Machine-learning estimates (not simulated directly).

When the (11-20) surface of HfMgAg (space group P63cm) is calculated with ML-RPBE, the ΔE_C (RPBE) is 1.32 eV.